Machine-learning estimates, not calculations

Q: What does ML-r2SCAN+rVV10 give for Mo2C(010) (Pbcn) on a PrHg(111) (Pm-3m) substrate?
A: The work of separation (WoS) is 3.16 J/m^2.

Q: What does ML-r2SCAN+rVV10 give for Fm-3m PbSe(100) on F-43m InP(100)?
A: The work of separation (WoS) is 0.82 J/m^2.

Q: What does ML-r2SCAN+rVV10 give for NiSb(10-11) (P63/mmc) on a GaAs(100) (F-43m) substrate (remark: this method failed a lab check: work of separation)?
A: The work of separation (WoS) is 1.74 J/m^2.

Q: What does ML-r2SCAN+rVV10 give for Nb3Al2C(110) (P4132) on a ZrTe3(001) (P21/m) substrate?
A: The work of separation (WoS) is 1.63 J/m^2.

Task: estimate the ML-r2SCAN+rVV10 result for TiGe2(111) (Fddd) on a MgCN2(01-12) (R-3m) substrate (remark: this method failed a lab check: work of separation).
Answer: work of separation (WoS) 0.34 J/m^2

Task: estimate the ML-r2SCAN+rVV10 result for Pm-3m CoAl(110) on P21/m PbTi3O7(100) (remark: this method failed a lab check: work of separation).
Answer: work of separation (WoS) 1.04 J/m^2

Q: What does ML-r2SCAN+rVV10 give for Nb3Au(100) (Pm-3n) on a NaCl(100) (Fm-3m) substrate (remark: this method failed a lab check: work of separation)?
A: The work of separation (WoS) is 0.63 J/m^2.

Task: estimate the ML-r2SCAN+rVV10 result for NbB2(0001) (P6/mmm) on a TbHg(110) (Pm-3m) substrate.
Answer: work of separation (WoS) 3.5 J/m^2

Q: What does ML-r2SCAN+rVV10 give for AuSn(10-11) (P63/mmc) on a Co2MnGa(110) (Fm-3m) substrate?
A: The work of separation (WoS) is 2.38 J/m^2.

Q: What does ML-r2SCAN+rVV10 give for CaNb2O4(010) (Pbcm) on a K2S(111) (Fm-3m) substrate?
A: The work of separation (WoS) is 1.02 J/m^2.

Task: estimate the ML-r2SCAN+rVV10 result for ZnSe(110) (F-43m) on a NaBr(110) (Fm-3m) substrate.
Answer: work of separation (WoS) 0.63 J/m^2

Task: estimate the ML-r2SCAN+rVV10 result for P-31m Ta2N(11-2-1) on Im-3m Na(100).
Answer: work of separation (WoS) 1.11 J/m^2

Q: What does ML-r2SCAN+rVV10 give for P6322 BaAl2O4(0001) on R-3m B6O(10-11)?
A: The work of separation (WoS) is 3.23 J/m^2.

Q: What does ML-r2SCAN+rVV10 give for Pt2Ge3(100) (Pnma) on a Nb2B3(010) (Cmcm) substrate?
A: The work of separation (WoS) is 4.2 J/m^2.

Q: What does ML-r2SCAN+rVV10 give for NbN(10-10) (P-6m2) on a NbB(001) (Cmcm) substrate?
A: The work of separation (WoS) is 3.49 J/m^2.

Task: estimate the ML-r2SCAN+rVV10 result for Ga(010) in contact with Sn-terminated 211 MAX-structured Ti2SnC(0001) (remark: this method has passed no lab check, and failed one on pairs that react).
Answer: interfacial cleavage energy 1.72 J/m^2

Q: What does ML-r2SCAN+rVV10 give for Ta2C(10-10) (P-3m1) on a BeSiN2(010) (Pna21) substrate (remark: this method failed a lab check: work of separation)?
A: The work of separation (WoS) is 3.38 J/m^2.

Task: estimate the ML-r2SCAN+rVV10 result for Sr2B2O5(101) (P21/c) on a B6P(10-11) (R-3m) substrate.
Answer: work of separation (WoS) 0.43 J/m^2

Q: What does ML-r2SCAN+rVV10 give for Pd(001) on SrVO3(110) (cubic perovskite structure) (remark: this method has passed no lab check, and failed one on pairs that react)?
A: The interfacial cleavage energy is 1.39 J/m^2.

Q: What does ML-r2SCAN+rVV10 give for Mo2N(101) (I41/amd) on a BaZrO3(110) (Pm-3m) substrate (remark: this method failed a lab check: work of separation)?
A: The work of separation (WoS) is 2.05 J/m^2.

Q: What does ML-r2SCAN+rVV10 give for Mo2N(101) (I41/amd) on a TaB2(10-12) (P6/mmm) substrate?
A: The work of separation (WoS) is 4.71 J/m^2.

Q: What does ML-r2SCAN+rVV10 give for PrH2(110) (Fm-3m) on a TiAl(110) (P4/mmm) substrate?
A: The work of separation (WoS) is 1.61 J/m^2.

Task: estimate the ML-r2SCAN+rVV10 result for Fm-3m NaCl(110) on R-3m CaCN2(11-20).
Answer: work of separation (WoS) 0.41 J/m^2

Task: estimate the ML-r2SCAN+rVV10 result for F-43m ErNiSb(110) on Fm-3m PbSe(110).
Answer: work of separation (WoS) 1.87 J/m^2